Calculated results with some random noise added

{"compound": "beta-Ga2O3", "space_group": "C2/m", "system": "Hf on Ga's site next to Li on Ga's site", "method": "approximate HSE", "(0/−) level relative to the valence band maximum [eV]": 1.43}
{"compound": "wurtzite ZnO", "system": "Ag dopant on a Zn site next to a Sn dopant on a Zn site", "method": "approximate HSE", "binding energy of the complex for (Ag_Zn-Sn_Zn)[2+] formed from Ag_Zn[0] + Sn_Zn[2+] (> 0 is attractive) [eV]": -0.1}